Estimates, from a fitted model

ML-estimated energy gap [eV]
Y3GeAgSe7 1.90
Ga2SbS 1.05
In0.98As0.02Ag1.75Sb5.75Se11 0.94
Ba2Sc2O5 (Ima2) 4.63
InSb0.19P0.81 0.92
Ag2Te0.75Se0.25 0.11
Sn0.9Ge0.1Se 0.84
Ba2Pr3Si3O12Cl 5.94
Na4CoC6O3 2.93
CuSb0.73Bi0.27S2 1.19
K2SnS4 2.35
Ca5Au3S2O14F3 3.10
Rh(OH)2·H2O 3.19
Na2Sn3MnS8 1.67
LiBeSbAs2 0.79
AsBrS4Sn3 1.72
N2.25C6.75H8 4.35
RbInPbSe4 1.60
Li2CoGe3S8 2.36
Al0.23In0.02Ga0.6Fe0.15N 2.77
KNdSiSe4 2.68
InAs0.96Sb0.04 0.36
Ca2Tl12Si3B2O17 2.81
Cu2Te2P4WO18 2.35
YTa2NO5 2.54
Ba3P2(SeO4)4 5.00
KSiSe2 2.66
Zn0.81Cd0.19O 2.76
La3AgGeS7 2.61
Sc2Ga3Fe3O12 2.25
Hg3Bi2(SeCl4)2 3.09
ZrFe0.1615Si0.0085Se2 0.46